P63/mmc Ti2AlC(0001) on I-42d AgAlS2(101) by ML-r²SCAN+rVV10 (remark: this method failed a lab check) => work of interfacial separation 2.86 J/m²
Cr1 Tc2 Ti1 in Fm-3m by ML-r²SCAN => plasma energy ħω_p 3.56 eV